Surrogate-model predictions

Fd-3m TiW (100) [bcc (100)]/Pbam Pb3O4 (100) interface by ML-r2SCAN+rVV10 (remark: this method failed a lab check: work of separation) → work of separation 3.77 J m⁻²
P63/mmc V2GaC (0001)/Pm-3m YAg (111) interface by ML-r2SCAN+rVV10 → work of separation 3.1 J m⁻²
Ni (111) on an YAlO3 (100) (orthorhombic perovskite type) substrate by ML-r2SCAN+rVV10 (remark: this method failed a lab check: a work of adhesion's change between two substrates) → work of separation 1.51 J m⁻²
P63/mmc Ta2GaC (0001)/Pm-3m SrHg (100) interface by ML-r2SCAN+rVV10 → work of separation 2.72 J m⁻²
Pm-3m YMg (111)/Im-3m Ta (100) interface by ML-r2SCAN+rVV10 → work of separation 2.57 J m⁻²
P-62m Pd2Ge (10-10)/Pm-3n Nb3Au (110) interface by ML-r2SCAN+rVV10 → work of separation 3.98 J m⁻²
Fm-3m TaN (100)/Pm-3m FeRh (100) interface by ML-r2SCAN+rVV10 → work of separation 3.47 J m⁻²
RuAl(110) on WO3(010) (monoclinic tungsten trioxide structure) by ML-r2SCAN+rVV10 (remark: this method failed a lab check: a work of adhesion's change between two substrates) → work of separation 1.17 J m⁻²